Surrogate-model predictions for materials that may not exist

Mg2YScSe5 [Cmc21] was studied in ML-r²SCAN with spin–orbit coupling, where its r2SCAN gap with the coupling equals 1.71 eV.
Within ML-DFT-r2SCAN, TiNbMo [P3m1] is found to have a unscreened plasma energy of free electrons of 4.88 eV.
Hf<sub>3</sub>Mo<sub>2</sub>Pd [Cmce] was studied in ML-DFT-r2SCAN, where its reflectance (650 nm) equals 57.9 %.
Within ML-r²SCAN shifted to the HSE06 gap, GaSc<sub>3</sub>HfSe<sub>8</sub> [R3m] is found to have a refractive index at 589 nm of 3.18.
Within ML-DFT-r2SCAN, TaNbCrMn [F-43m] is found to have an interband ε2 (2 eV) of 28.6.
BaCaCo<sub>3</sub>O<sub>8</sub> [R-3m] was studied in ML-r²SCAN+U, where its log moment slope with log volume equals 0.69.
Within ML-r²SCAN+rVV10 shifted to the HSE06 gap, monazite-type thorium orthosilicate is found to have a birefringence at 589 nm of 0.040.
Within ML-DFT-r2SCAN, AgPd<sub>4</sub>BrN [C2] is found to have a plasmonic quality −ε1/ε2 at 633 nm of 0.06.
RaHf(BO<sub>3</sub>)<sub>2</sub> [P-1] was studied in ML-DFT-r2SCAN, where its hole Frohlich coupling equals 7.0.
Within ML-DFT-r2SCAN, W<sub>2</sub>Nb<sub>5</sub> [R-3m] is found to have a Young's modulus of 134 GPa.
Within ML-DFT-HSE06, Ag2MgZrS4 [I-4] is found to have a refractive index of 2.31.
Within ML-DFT-r2SCAN, Pt3PdGa4 [P4/mmm] is found to have a reflectance (650 nm) of 56.6 %.
Within ML-r²SCAN+U, Sr<sub>2</sub>La<sub>2</sub>MgMnO<sub>8</sub> [C2/m] (at 300 K) is found to have a frequency below which heat is carried (90%) of 376 cm-1.
Within ML-r²SCAN+rVV10, C<sub>30</sub>H<sub>18</sub>B<sub>6</sub> [P2<sub>1</sub>2<sub>1</sub>2] is found to have a distance to the next valence band of 0.000 eV.
Cr<sub>2</sub>Cu<sub>3</sub> [R-3m] was studied in ML-DFT-r2SCAN, where its hydrostatic bulk modulus equals 131 GPa.
Within ML-DFT-r2SCAN, a CaGeO<sub>2</sub>(OH)<sub>2</sub>(110) slab [Cc] is found to have a predicted gap at face of 4.36 eV.